Rough figures, taken from calculations and perturbed at random.

For a H interstitial next to a substitutional N impurity in diamond-cubic Ge (Fd-3m), the association energy (positive if bound) for neutral pair from neutral constituents at the approximate HSE06 level of theory is about 2.59 eV.
In this work, the association energy (positive if bound) for neutral pair from neutral constituents for a vacant Al site next to a substitutional Hf impurity at the Al site in wurtzite AlN (P63mc) (remark: v_Al can rearrange into a lower defect) at the approximate HSE06 level is 4.6 eV.
Result for Se on Si's site next to interstitial Ni in diamond cubic Si (Fd-3m), approximate HSE06 level, association energy (positive if bound) for neutral pair from neutral constituents: about 0.16 eV.
Next is a substitutional Li impurity at the Zn site next to a substitutional Al impurity at the Ga site in ZnGaInO4 (P2/m, chemically ordered alloy), where approximate HSE06 puts the association energy (positive if bound) for neutral pair from neutral constituents at 0.16 eV.
